compound	functional	remark	result
Si(111) covered by HfGe<sub>2</sub>	ML-r²SCAN with HSE06 band edges	this method failed a lab check	electron barrier height 0.43 eV
Mo(100)/1L-GaSe	ML-r²SCAN+rVV10	-	W<sub>ad</sub> (unrelaxed) 4.06 J/m2